# Approximate values from a learned model for real and hypothetical materials (not first-principles results)

| formula | symmetry | theory | remark | result |
|---|---|---|---|---|
| monoclinic Ta₄Si₂Ir₅Ru₅ | P2₁/m | ML-r2SCAN | - | plasma frequency 2.80 eV |
| hexagonal UCoLaO₆ | P6₃22 | ML-r²SCAN, quasi-harmonic to first order | - | mean linear thermal expansion at 300 K by r2SCAN 5.7 10⁻⁶/K |
| HfO₂ covered by Rh₃Ru | - | ML-r2SCAN | a learned potential made the glass; this method failed a lab check | effective work function 4.60 eV |
| KMnW2O8 | P-1 | ML-r²SCAN+U | - | bulk modulus 59 GPa |